# ML estimates for possibly hypothetical materials (not first-principles results)

[ML-r²SCAN] KLi₇PdSe₃S₅ (space group P1̄): mean electron effective mass = 0.6 electron masses
[ML-r2SCAN+rVV10] FrAgS (space group Cmcm): mean electron effective mass = 0.4 electron masses
[ML-r2SCAN+rVV10] C₆H₅N₅ (space group P1̄): mean electron effective mass = 6 electron masses
[ML-r2SCAN+U+rVV10] Ba₃Cu₉B₂O₁₅ (space group P4₁): mean electron effective mass = 2.7 electron masses
[ML-r2SCAN+U] NaCeTiO4 (space group P4/nmm): mean electron effective mass = 1.1 electron masses
[ML-r²SCAN] IrSiAs₃ (space group Pc): mean electron effective mass = 0.4 electron masses
[ML-r²SCAN] ScTaO₄ (space group P2/c): mean electron effective mass = 2.2 electron masses
[ML-r²SCAN] BeZnSi₂P₄ (space group I4̄): mean electron effective mass = 0.4 electron masses